Estimated by a model fitted to DFT

ML-estimated hybrid DFT (HSE06) run on monoclinic HfO2 [P21/c], La on Hf's site next to interstitial Na (remark: shallow levels aren't counted) finished: (0/-2) level relative to the valence band maximum = 5.63 eV
ML-predicted hybrid DFT (HSE06) run on 4H-carborundum, Be_C-Ni_C associate (remark: shallow levels aren't counted) finished: (-1/-2) level relative to the valence band maximum = 2.31 eV
ML-estimated hybrid DFT (HSE06) run on monoclinic ZrO2 [P21/c], Ca on Zr's site next to interstitial O (remark: shallow levels aren't counted) finished: (+1/0) level relative to the valence band maximum = 0.84 eV
estimated hybrid DFT (HSE06) run on low quartz (silicon dioxide), v_Si-Kᵢ associate (remark: shallow levels aren't counted) finished: (-2/-3) level relative to the valence band maximum = 5.34 eV